These calculated values have been blurred a little, so none is exact

A C monovacancy complexed with a substitutional N impurity at the C site in 3C-SiC in F$\bar{4}$3m, #216 was studied in approximate HSE06, where its E(+2/+1) - E$_{VBM}$ equals 1.32 eV.
Within approximate HSE06, a substitutional Sc impurity at the Hf site complexed with a substitutional La impurity at the Hf site in o-HfO$_{2}$ in Pca2$_{1}$, #29 (remark: the host may rearrange around La_Hf–Sc_Hf(+2); the host may rearrange around La_Hf–Sc_Hf(+1)) is found to have an E(+2/+1) - E$_{VBM}$ of 0.57 eV.
Within approximate HSE06, the H interstitial complexed with a substitutional C impurity at the O site in ordered Hf$_{0.5}$Zr$_{0.5}$O$_{2}$ in Pc, #7 (ordered arrangement of the alloy atoms) is found to have an E(+3/+1) - E$_{VBM}$ of 2.98 eV.
Within approximate HSE06, a substitutional Sr impurity at the Zr site complexed with a substitutional Al impurity at the Zr site in monoclinic ZrO$_{2}$ in P2$_{1}$/c, #14 (remark: the host may rearrange around Al_Zr–Sr_Zr(0); the host may rearrange around Al_Zr–Sr_Zr(-1)) is found to have an E(0/-1) - E$_{VBM}$ of 0.33 eV.
A substitutional Sc impurity at the Al site complexed with a substitutional Sc impurity at the Al site in AlN was studied in approximate HSE06, where its E(0/-1) - E$_{VBM}$ equals 4.88 eV.